Machine-learning estimates, not calculations

- R-3m Ba3V2O8(01-12) covered by Fm-3m Ir2P(100): estimated r2SCAN+rVV10 (remark: this method failed a lab check: work of separation) interfacial work of separation 1.03 J/m2